AmBaKO4 (space group I4mm)
functional: ML-r2SCAN meta-GGA
hole mass: 4.4 m_e

Cl3RbYb (space group Pm-3m)
functional: ML-r2SCAN+rVV10
hole mass: 25.4 m_e

I2Rb (space group Pnna)
functional: ML-r2SCAN+rVV10
hole mass: 1.83 m_e

Ga2MgS4 (space group Fddd)
functional: ML-r2SCAN meta-GGA
hole mass: 1.24 m_e